Estimates, from a fitted model

ML-estimated band gap energy [electron volts]:
NaY0.2Bi0.8S2: 1.24
BeAg2SnSe4: 1.63
Cs0.5Rb0.5EuS2: 1.92
Rb2Y2As2Se9: 1.67
Cd0.6Ga0.4O: 2.45
Zr7RuS16: 1.18
Fe1.93Cu0.07O3: 2.21
Tl0.9In0.8Sn0.1Se2: 1.72
K2Zn3S3.2Se0.8 (P2/c, #13): 3.38
Cs5Sb(PSe3)4: 2.00
Cs4Gd0.04Bi0.96As3Se7: 1.15
Mg0.58Cu0.42Ti2O5: 2.15
GaAs2H15C5Br2Cl2: 4.09
LaBiSSe0.94Te0.06O: 0.49
PrCrTe3: 0.13
Tm(TlTe)3: 0.73
EuZn0.05Mg1.95Sb2: 0.82
Na2Ga2SiS6: 3.64
Ga0.8In0.2P (F-43m, #216): 2.24
Na2AuI5O15: 2.66
RbGdV4O12: 2.58
Ca4Ti2ZrTl2O13: 3.00
NaGdCl4: 5.80
Sr3Ho4O9: 5.47
CeNb2NO5: 1.62
Tl2Hg5Te2Si2S8: 1.95
BiI0.7Br0.3O: 1.80
ZnGePbO4 (Pna2_1, #33): 3.68
Cd0.98Mn0.02Cl2 (R-3m, #166): 5.71
K0.1TlAg0.9I2: 2.29
Ti2AgBiO6: 2.74
Ta4HN7: 1.84